# Predictions of a model fitted to DFT for known or invented materials

According to ML-r2SCAN meta-GGA, the (10-11) surface of Sr2YMg9 (R-3m) has a direction-averaged surface stress (tensile positive) of 0.4 N/m.